Estimates, from a fitted model

# ML-estimated bandgap [eV]
AgCdSbS3: 1.91
Cd10.8Sr1.2Si17B8O58 (P-4): 5.38
KDy1.8Ho0.2Cl7: 5.98
Na4P2H4GeO9: 6.05
Ag2GeSe4Zn: 1.61
cesium hexabromoselenate(IV): 2.19
AsSe2: 1.66
H12GeS2Br2O6: 4.45
Si0.04Ge0.96P2H16C6I2: 3.44
FeTe2NO5: 2.72
Zn0.1Co2.9O4: 1.69
Nd0.15Lu1.85O3 (neodymium lutetium oxide): 5.59
Dy5B2Br9 (P2_1/c): 1.35
Co0.02Mg0.98Cu2O3 (cobalt magnesium copper oxide): 1.03
Ba4Na6O22P2Pb9: 3.07
Sr4NbV0.98P0.02O8: 1.30